Estimates, from a fitted model

Columns: ML-estimated a-axis lattice constant [Å]; ML-estimated melting point [kelvin]
P42/mnm Ir0.2Sn0.8O2, 4.74 1904
Ge1 Mo1 Se4 (P63/mmc), 3.84 1168
Ba3 Cu2 Fe2 O5 S2 (I4/mmm), 4.18 1585
Im-3m Nb0.2Cr0.8, 4.96 2052